Machine-learning estimates, not calculations

With estimated r2SCAN+rVV10, we obtain for tetragonal NbAs (001) on top of trigonal BaMg2Sb2 (0001) (remark: this method failed a lab check: work of separation) a work of separation of 2.05 J m-2.